Approximate values: calculated results with some random noise added.

Note on F-43m LiAlGe(110) on P42/mnm RuIn3(101): conduction band offset Ec(LiAlGe) − Ec(RuIn3) with approximate r2SCAN+rVV10 with HSE06 band edges is about 0.05 eV.
Here the association energy for Zn_Al[-] + V_N[+] → (Zn_Al–V_N)[0] (> 0 is attractive) for Zn on Al's site next to a vacancy of N in wurtzite AlN (P63mc) is given by approximate r2SCAN as about 1.81 eV.
For the single-vacancy formation energy of Ti migration by the vacancy mechanism in Ru (P63/mmc, hcp, on Ru's site, paired with a vacancy of Ru), approximate r2SCAN yields 2.83 eV.
What does approximate HSE06 give for the barrier to migration along the (0 0 1) plane of interstitial F diffusion in bulk 2H-tungsten disulfide (q = -1) (remark: r2SCAN's barrier changed by -0.12 eV from the smaller supercell to the larger, so it may not be converged in the cell's size)? 1.4 eV.
At the approximate HSE06 level, the association energy for V_Ga[2-] + V_N[+] → (V_Ga–V_N)[-] (> 0 is attractive) for the V_N–V_Ga center in wurtzite gallium nitride is 2.5 eV.
For the V_As–Si_Ga center in zinc blende gallium arsenide (F-43m) (remark: Si_Ga–v_As can rearrange into a lower defect), the approximate HSE06 trap level Et − Ev (2+/0) is about 0.41 eV.
Note on Bi substituting for Ge or Si at the Ge/Si(001) heterointerface (sheet concentration of 1.69×10¹⁴ atoms/cm²): energy difference ΔE for Si-site substitution in bulk-like Si, measured from the main interface site with approximate HSE06 is -0.01 eV.
Based on approximate r2SCAN+rVV10 with HSE06 band edges, the conduction band offset Ec(HfS3) − Ec(GeH) for a vertical HfS3/GeH heterostructure of monolayers (remark: unreliable, as it has next to no gap) is estimated at about -1.22 eV.
Q: What is the approximate r2SCAN+rVV10 with HSE06 band edges conduction band offset Ec(WTe2) − Ec(ZrS2) for a vertical WTe2/ZrS2 heterostructure of monolayers (remark: unreliable, as it has next to no gap)? A: about 1.18 eV.
Within the approximate r2SCAN with HSE06 band edges approximation, the Schottky barrier height for electrons for In/Ga2AsP (001) (remark: this method failed a lab check: a barrier's change between two contacts on one III–V crystal; this method failed a lab check: a barrier's change between two nitrides or other such compounds on Si or Ge) takes the value 1.26 eV.
